Please note that all values here are machine-learned estimates of the indicated method's results, not actual calculations or measurements. Some random noise has been added.

We consider aluminum on the germanium site complexed with platinum on the germanium site in α-quartz GeO2 (P3_121), for which the ML-estimated DFT-HSE06 E_bind (> 0 is attractive) for neutral pair from neutral constituents is 1.7 eV.
Turning to a substitutional vanadium impurity at the Ge site next to a substitutional Ni impurity at the Si site in zinc-blende GeSi (F4̄3m, ordered alloy), the ML-estimated DFT-HSE06 pair binding energy for neutral pair from neutral constituents (energy cost of separating the pair) amounts to 1.7 eV.
[ML-estimated DFT-HSE06] The neutral-interstitial binding energy for the defect in α-Ge made by adding one Li atom in an interstitial position to a vacant site bordered by three B in substitutional positions is 1.8 eV.
In the case of an In_La-Na_La pair in hexagonal lanthana (#164), the binding energy E_b (> 0 is attractive) for neutral defects from ML-estimated DFT-HSE06 is 1.09 eV.
The solute segregation energy (energy with the dopant at its preferred interface site less that with it in the semiconductor) obtained with ML-estimated DFT-r2SCAN for interstitial Fe in the interfacial region of PdIn/Ge (001) (remark: an idealized interface) is -2.1 eV.
Going by ML-estimated r2SCAN+rVV10, the separation energy per unit area (after relaxation, impurity kept on the side that minimizes the energy) for the Zn (0001)-on-SiO₂ (100) (rutile structure) interface carrying 0.60 ML of S (remark: this method failed a lab check: a work of adhesion's change between two substrates) should be 0.4 J m⁻².
ML-estimated r2SCAN+rVV10 interfacial work of separation for the Cu (111)-on-Zr-terminated ZrB₂ (0001) (aluminium diboride structure) interface carrying 4.9e14 atoms/cm² of C (remark: this method has passed no lab check, and failed one on pairs that react): 4.0 J m⁻².
For the relaxed separation work of Cu (111) on TiN (001) (rock salt structure) with P at 7.0 atoms per nm² trapped beneath the film (remark: not checked against measurements), ML-estimated DFT-r2SCAN yields 0.6 J m⁻².
In the case of a complex of a vacant Ge site and a Sn dopant on a Ge site (Va_Ge–Sn_Ge) in zinc-blende SiGe (F-43m, an ordered alloy), the binding energy E_b for neutral defects (positive = bound) from ML-estimated DFT-HSE06 is 1.19 eV.
The ML-estimated DFT-HSE06 data give the total vacancy-dopant binding energy for a complex of one vacancy and one Ga and one In on adjoining lattice sites in germanium (remark: all defects neutral) as about 1.7 eV.
